Approximate values from a learned model for materials that may not exist (not calculations):

Formula  Theory  Remark  Barrier height Φ_Bn [eV]
GdSi/InAs(110) Schottky contact  ML-r2SCAN with HSE06 band edges  this method failed a lab check; 4f levels left out  -0.54
YGa2/InGaAs2(001) Schottky contact  ML-r2SCAN with HSE06 band edges  this method failed a lab check  -0.28
TiNi2Ga/Si(111) Schottky contact, with segregated Mg  ML-r2SCAN with HSE06 band edges  this method failed a lab check  0.36
Mg2Er/AlN(0001) Schottky contact  ML-r2SCAN with HSE06 band edges  this method failed a lab check; 4f levels left out  2.62
VN on Ge(110)  ML-r2SCAN with HSE06 band edges  this method failed a lab check  0.72
La2Sn5 on 3C-SiC(110)  ML-r2SCAN with HSE06 band edges  this method failed a lab check  0.66
Hf5Si3/Si(110) Schottky contact, with segregated Se  ML-r2SCAN with HSE06 band edges  this method failed a lab check  0.33
La/AlN(000-1) Schottky contact  ML-r2SCAN with HSE06 band edges  this method failed a lab check  2.44
InBi/GaSb(100) Schottky contact  ML-r2SCAN with HSE06 band edges  this method failed a lab check  0.47
Au2Ga/GaAs(110) Schottky contact  ML-r2SCAN with HSE06 band edges  this method failed a lab check  0.87
LaIr2/ZnO(000-1) Schottky contact  ML-r2SCAN with HSE06 band edges  this method failed a lab check  0.05
RuSb/InAlAs2(001) Schottky contact  ML-r2SCAN with HSE06 band edges  this method failed a lab check  0.64
RhPb2 on GaN(0001)  ML-r2SCAN with HSE06 band edges  this method failed a lab check  0.63
MgRh/Si(100) Schottky contact, with segregated Bi  ML-r2SCAN with HSE06 band edges  this method failed a lab check  0.49
NbB2 on GaN(0001)  ML-r2SCAN with HSE06 band edges  this method failed a lab check  1.74
Zr3Ir/Si(100) Schottky contact, with segregated Au  ML-r2SCAN with HSE06 band edges  this method failed a lab check  0.27
PdSn3 on InGaP2(001)  ML-r2SCAN with HSE06 band edges  this method failed a lab check  0.92
Nb2Se on ZnSe(001)  ML-r2SCAN with HSE06 band edges  this method failed a lab check  1.19
PdBi2/ZnTe(001) Schottky contact  ML-r2SCAN with HSE06 band edges  this method failed a lab check  1.33
RhBi/Si(111) Schottky contact, with segregated As  ML-r2SCAN with HSE06 band edges  this method failed a lab check  0.47
PtGe/SiGe(110) Schottky contact  ML-r2SCAN with HSE06 band edges  this method failed a lab check  0.86
NiZn on Si(110), with segregated Bi  ML-r2SCAN with HSE06 band edges  this method failed a lab check  0.36
HfSi on F-terminated diamond(110)  ML-r2SCAN with HSE06 band edges  this method failed a lab check  0.80
LaPt2/InAs(100) Schottky contact  ML-r2SCAN with HSE06 band edges  this method failed a lab check  -0.63
ScRh/6H-SiC(000-1) Schottky contact  ML-r2SCAN with HSE06 band edges  this method failed a lab check  1.58
La5Si3/GaN(0001) Schottky contact  ML-r2SCAN with HSE06 band edges  this method failed a lab check  0.42
LaZn5/Ga2AsSb(110) Schottky contact  ML-r2SCAN with HSE06 band edges  this method failed a lab check  0.04
ErSb/AlN(0001) Schottky contact  ML-r2SCAN with HSE06 band edges  this method failed a lab check; 4f levels left out  2.38
Ni2Ga3/Si(111) Schottky contact, with segregated Sr  ML-r2SCAN with HSE06 band edges  this method failed a lab check  0.44
MgB2/InGaAs2(001) Schottky contact  ML-r2SCAN with HSE06 band edges  this method failed a lab check  -0.26
HfGa3/β-Ga2O3(010) Schottky contact  ML-r2SCAN with HSE06 band edges  this method failed a lab check  0.15
YGa2/ZnO(0001) Schottky contact  ML-r2SCAN with HSE06 band edges  this method failed a lab check  -0.83